Machine-learning estimates, not calculations

When Cu on Hf's site next to interstitial Cu in monoclinic HfO2 [P21/c] is calculated with ML-HSE, the E$_b$ for Cu$_{\mathrm{Hf}}^{1-}$ + Cu$_{\mathrm{i}}^{2+}$ -> (Cu$_{\mathrm{Hf}}$–Cu$_{\mathrm{i}}$)$^{1+}$ (positive if bound) is 1.53 eV. When the Mn-Cl pair (Mn$_{\mathrm{i}}$–Cl$_{\mathrm{Si}}$) in diamond cubic silicon is calculated with ML-estimated HSE, the E$_b$ for Cl$_{\mathrm{Si}}^{0}$ + Mn$_{\mathrm{i}}^{1+}$ -> (Cl$_{\mathrm{Si}}$–Mn$_{\mathrm{i}}$)$^{1+}$ (positive if bound) is 1.65 eV. We ran ML-estimated HSE on the Sn-Sb pair (Sn$_{\mathrm{C}}$–Sb$_{\mathrm{C}}$) in 3C-silicon carbide [F$\bar{4}$3m] and found that its E$_b$ for neutral defects (positive if bound) is -0.44 eV. We ran ML-estimated HSE on the N-P pair (N$_{\mathrm{i}}$–P$_{\mathrm{N}}$) in wurtzite aluminum nitride [P6$_3$mc] and found that its E$_b$ for P$_{\mathrm{N}}^{0}$ + N$_{\mathrm{i}}^{3-}$ -> (P$_{\mathrm{N}}$–N$_{\mathrm{i}}$)$^{3-}$ (positive if bound) is 0.42 eV.